Estimates from a network trained on simulations (not calculations).

1. ZrCoTi (P4332): ML-PBEsol total DOS at the Fermi energy 1.1 per eV per atom
2. CsMnAs (P4/nmm): ML-r²SCAN+rVV10 Debye temperature θ$_D$ from the average phonon frequency 235 K
3. Al$_5$Ga$_2$Pd$_4$Yb$_2$ (P2/m): ML-r²SCAN plasma frequency along the direction where it is highest 4.5 eV
4. LaZn2Pt3 (P6/mmm): ML-r²SCAN −ε$_1$/ε$_2$ at 633 nm 0.3
5. NaBC4O8 (Cmcm), at 300 K: ML-r²SCAN wave-like tunneling share of κ$_L$ in percent 21
6. LaPtTi (P$\bar{6}$2m): ML-r²SCAN ρλ along the worst axis 28 ×10⁻¹⁶ Ω m²
7. As$_{15}$Cu$_{16}$MnS$_8$Se$_{24}$ (P1): ML-r²SCAN Fermi-level spin polarization magnitude 49 %
8. IrNi$_6$Zn (P4/mmm): ML-r²SCAN electrical resistivity times electron mean free path (ρ·λ) for transport along the best axis 8 ×10⁻¹⁶ Ω m²